Machine-learning estimates, not calculations

## trigonal titanium diselenide (0001) covered by hexagonal LaGa2(0001)
estimated r2SCAN+rVV10 results
interfacial work of separation: 2.3 J/m²

## Pm-3m NdCd(110) on I-42d CuGaSe2(110)
estimated r2SCAN+rVV10 results
remark: this method failed a lab check: work of separation
interfacial work of separation: 1.8 J/m²